Estimated by a model fitted to DFT

Fm-3m Na2Te(110) on P42/mnm GeO2(110) by estimated r2SCAN+rVV10 → ideal work of separation 0.74 J/m2
film of hexagonal AuSn (0001) on hexagonal MnBi (10-10) by estimated r2SCAN+rVV10 → ideal work of separation 1.55 J/m2
film of CsCl-type HoMg (100) on cubic LaP (100) by estimated r2SCAN+rVV10 (remark: this method failed a lab check: work of separation) → ideal work of separation 1.69 J/m2
film of γ-Ni (100) on hexagonal BaNiO3 (11-20) by estimated r2SCAN+rVV10 (remark: this method failed a lab check: work of separation) → ideal work of separation 2 J/m2
Pm-3m RuAl(100) on Pnma SrHfO3(010) by estimated r2SCAN+rVV10 (remark: this method failed a lab check: work of separation) → ideal work of separation 3.06 J/m2
film of monoclinic Nb6C5 (11-1) on cubic C (100) by estimated r2SCAN+rVV10 (remark: this method failed a lab check: work of separation) → ideal work of separation 3.71 J/m2
film of hexagonal MoC (10-10) on cubic Nb3Al2C (100) by estimated r2SCAN+rVV10 → ideal work of separation 4.32 J/m2
Fd-3m ZnCr2O4(100) on Pbca PdSe2(001) by estimated r2SCAN+rVV10 → ideal work of separation 0.58 J/m2
film of cubic V3Si (110) on tetragonal HfH2 (112) by estimated r2SCAN+rVV10 → ideal work of separation 3.56 J/m2
film of orthorhombic Cu3Sn (001) on rhombohedral NaN3 (01-12) by estimated r2SCAN+rVV10 (remark: this method failed a lab check: work of separation) → ideal work of separation 0.37 J/m2
film of monoclinic Pt3Si (11-1) on tetragonal CuAl2 (110) by estimated r2SCAN+rVV10 → ideal work of separation 3.78 J/m2
film of hexagonal Be (10-11) on cubic LaRh2 (111) by estimated r2SCAN+rVV10 → ideal work of separation 2.75 J/m2
film of tetragonal HgCdTe2 (100) [zincblende (110)] on orthorhombic SrZrO3 (001) by estimated r2SCAN+rVV10 → ideal work of separation 0.63 J/m2
film of cubic ScPt3 (100) on D03 LaMg3 (100) by estimated r2SCAN+rVV10 → ideal work of separation 3.45 J/m2
I41/amd Sn(110) on P-3m1 BaMg2P2(10-11) by estimated r2SCAN+rVV10 (remark: this method failed a lab check: work of separation) → ideal work of separation 0.76 J/m2
film of cubic PrB6 (111) on cubic SrTl (111) by estimated r2SCAN+rVV10 → ideal work of separation 1.5 J/m2
Cmc21 WP2(010) on P4/mbm YB4(110) by estimated r2SCAN+rVV10 → ideal work of separation 2.47 J/m2
W2C (101) (ζ-Fe2N type)/Hf (0001) interface by estimated r2SCAN+rVV10 (remark: this method has passed no lab check, and failed one on pairs that react) → ideal work of separation 4.77 J/m2
film of tetragonal ZnCN2 (100) on cubic GeTe (100) by estimated r2SCAN+rVV10 → ideal work of separation 0.35 J/m2
film of orthorhombic CaTi2O4 (001) on orthorhombic KCuO2 (010) by estimated r2SCAN+rVV10 (remark: this method failed a lab check: work of separation) → ideal work of separation 2.19 J/m2
Pnnm RuSb2(010) on P42/mnm SnO2(101) by estimated r2SCAN+rVV10 → ideal work of separation 0.97 J/m2
film of orthorhombic CrB (111) on trigonal SrZn2As2 (10-11) by estimated r2SCAN+rVV10 (remark: this method failed a lab check: work of separation) → ideal work of separation 1.58 J/m2
film of WC-type ZrTe (10-10) on CrB-type TaB (111) by estimated r2SCAN+rVV10 → ideal work of separation 1.39 J/m2
film of hexagonal WC (10-11) on cubic AuZn (100) by estimated r2SCAN+rVV10 → ideal work of separation 3.16 J/m2